Estimates, from a fitted model

# ML-estimated band gap [electron volts]; ML-estimated melting point [K]; ML-estimated thermal conductivity k [W m⁻¹ K⁻¹]; ML-estimated θ_D [kelvins]
Zn2Ti3O8 | 3.3 1716 3.4 540
Ba6Sr4NiBr4O9 | 3.1 1610 1.3 250
Nd3SiSe6Cl [#62] | 2.2 1490 0.72 229
Na0.11K0.89Ag2TaSe4 | 2.0 970 0.50 129
K4PdS8Pt2 | 1.3 980 1.9 223
CrBi2N2O11 | 2.6 729 1.1 243
BaBiO2(NO3) | 3.1 1013 1.2 221
CsDyZn0.8Cd0.2S3 | 3.2 1544 1.0 213